At the ML-r²SCAN on a learned potential's paths level, vacancy-mediated N self-diffusion in Cr<sub>3</sub>PdN (space group Pm-3m, #221) (path: the easiest) shows a barrier height for migration of 2.67 eV.
At the ML-r²SCAN on a learned potential's paths level, Fe migration by the vacancy mechanism in MgFe2Se4 (space group P-1) (charge: 1, path: the easiest) shows a barrier height for migration of 0.85 eV.
At the ML-r²SCAN on a learned potential's paths level, Sr migration by the vacancy mechanism in Sr2Mn2Pb2Se2OF6 (space group I4/mmm) (charge: 2, path: the easiest) shows a barrier height for migration of 1.77 eV.
At the ML-r²SCAN on a learned potential's paths level, vacancy-mediated Se self-diffusion in ordered Ta<sub>5</sub>Mo<sub>2</sub>Se<sub>0.5</sub>S<sub>0.5</sub> (space group P2/m, #10) (path: the easiest) shows a barrier height for migration of 2.89 eV.